Task: estimate the ML-r2SCAN meta-GGA result for Y4InSnN (No. 63).
Answer: bandgap calculated with spin–orbit coupling (SOC) 0.00 eV

Q: What does ML-r2SCAN meta-GGA give for Ce2Rh2Ga (No. 64)?
A: The bandgap calculated with spin–orbit coupling (SOC) is 0.00 eV.

Task: estimate the ML-r2SCAN+U result for Ba3Pu3Se2S4O24 (No. 2).
Answer: bandgap calculated with spin–orbit coupling (SOC) 1.41 eV

Q: What does ML-r2SCAN+rVV10 give for SrTh2In8Se10S7 (No. 173)?
A: The bandgap calculated with spin–orbit coupling (SOC) is 2.02 eV.